Estimated by a model fitted to DFT

At the ML-predicted r2SCAN+rVV10 level, tetragonal Fe2B(101) covered by cubic Cu(111) shows a work of separation of 3.14 J/m².
At the ML-predicted r2SCAN+rVV10 level, tetragonal BaNb4O6(001) covered by cubic Pt(111) shows a work of separation of 2.16 J/m².